At the ML-r2SCAN+rVV10 level, non-crystalline Bi28.8In11.2O60 (remark: a learned potential made the glass) shows a formation energy per atom (E_form) of -1.41 eV per atom.

According to ML-r2SCAN, Y2PS [P-6m2, no. 187] has a bulk modulus K of 90 GPa.

According to ML-r2SCAN, the (100) surface of AlGe2As [Pmm2] (from the bulk band edges) has a VBM depth below vacuum of 4.91 eV.

According to ML-r2SCAN+rVV10, non-crystalline HfCaTeS (atomic ratio Hf:Ca:Te:S = 19:14:46:21) (remark: a learned potential made the glass) has a formation energy per atom (E_form) of -0.94 eV per atom.

According to an ML model of a dielectric-dependent hybrid+SOC, the K0.5Ag0.5SbO3/KNbO3 interface, strained to La0.5Bi0.5ScO3 (001) (remark: this method failed a lab check) has a conduction band step from K0.5Ag0.5SbO3 to KNbO3 of 1.38 eV.

At the ML-r2SCAN+rVV10 with HSE06 band edges level, monolayer WSSe (S side down) contacted by Sn(100) (remark: this method failed a lab check) shows a φBn of 0.49 eV.

At the ML-r2SCAN level, non-crystalline YSe (atomic ratio Y:Se = 18:82) (remark: a learned potential made the glass) shows a static dielectric constant of 12.9.

At the ML-r2SCAN level, Ni3Sb2Te2 (113) [Pmm2, no. 25] shows a work function of 4.69 eV.

At the ML-HSE06 level, As_Al in ordered AlSb0.75As0.25 [I-42m, no. 121] (remark: further charges may be stable) shows a (0/1+) level relative to the valence band maximum of 0.75 eV.

According to ML-LDA, HfPdPt2 [P4/mmm, no. 123] has an enthalpy of formation of -1.07 eV per atom.

At the ML-r2SCAN+U level, MnF3 [Ama2] shows an enthalpy of formation of -2.73 eV per atom.

At the ML-r2SCAN+U level, a neutral O vacancy in BaNb2O6 [P4mm] (O-rich) shows a formation enthalpy of 4.64 eV.